Machine-learning estimates for real and hypothetical materials (not first-principles results).

compound & symmetry & case & functional & remark & result \\
\hline
Y8Pt6O23(O2) & P1 & - & ML-HSEsol & - & predicted band gap 2.29 eV \\
glassy Mo–Co–Ta–B (44 at.% Mo, 37 at.% Co, 8 at.% Ta and 11 at.% B) & - & - & ML-DFT-r2SCAN & a learned potential made the glass; the modulus is about 15% above a fully relaxed glass's & Young's modulus 183 GPa \\
β-(In$_{0.125}$Ga$_{0.875}$)$_{2}$O$_{3}$/β-(Al$_{0.375}$Ga$_{0.625}$)$_{2}$O$_{3}$ heterojunction, pseudomorphic on β-Al$_{2}$O$_{3}$(001) & - & - & an ML model of a dielectric-dependent hybrid with spin–orbit coupling & this method failed a lab check & VBM of β-In$_{0.25}$Ga$_{1.75}$O$_{3}$ relative to β-Al$_{0.75}$Ga$_{1.25}$O$_{3}$ 0.15 eV \\
orthorhombic SbTi$_{3}$ & Pmm2, no. 25 & neutral Sb vacancy ($\mathrm{V_{Sb}}$), in the antimony-rich limit & ML-r2SCAN+rVV10 & - & E$_{form}$ 4.02 eV \\
PdCu3Al2 & Fddd & - & ML-DFT-r2SCAN & - & ΔH$_{f}$ -0.37 eV atom⁻¹ \\
triclinic CsS$_{3}$V & P$\bar{1}$, no. 2 & migration of the S vacancy, path: the easiest & ML-r2SCAN+rVV10 on a learned potential's paths & - & diffusion energy barrier 0.61 eV \\
GeRuO4 & P-421m & Mn on Ge's site & ML-DFT-HSE06 & further charges may be stable & charge-state transition level (0/-1) referenced to the VBM 1.42 eV \\
amorphous SiO$_{2}$–HfO$_{2}$ dielectric stack incorporating a layer of Po–V–O with cation fractions of 75% Po and 25% V & - & - & ML-DFT-r2SCAN & a learned potential made the glass; this method failed a lab check; the HfO2 is largely crystalline & shift in threshold voltage -0.856 V \\
two-layer PbCl$_{4}$ & - & - & ML-r2SCAN+rVV10 & this method failed a lab check & W$_{sep}$ 0.208 J m⁻² \\
La2HfRh4P3 & P-4m2 & - & ML-DFT-r2SCAN & - & free-carrier plasma frequency 2.37 eV \\
orthorhombic LaN$_{4}$VZn$_{2}$ & Pmmm, no. 47 & - & ML-DFT-r2SCAN & - & K$_{0}$ 144 GPa \\
orthorhombic Ca$_{6}$O$_{12}$STe & Pnma, no. 62 & - & ML-r2SCAN+U & - & static dielectric constant 12.4 \\
triclinic potassium hexafluoroplatinate (K$_{2}$PtF$_{6}$) & P$\bar{1}$, no. 2 & calculated at 300 K & ML-DFT-r2SCAN & - & κ$_{L}$ (isotopically pure) 0.82 W/(m·K) \\
LiSmCu2P2 & P-3m1 & - & ML-DFT-r2SCAN & - & ΔH$_{f}$ -0.91 eV atom⁻¹ \\
Hf8Ta7Nb & R3m & - & ML-DFT-r2SCAN & - & bulk resistivity at room temperature 113 micro-ohm cm \\
amorphous Si65N20Zn15 oxide & - & - & ML-r2SCAN+rVV10 & a learned potential made the glass & formation energy per atom -2.56 eV atom⁻¹ \\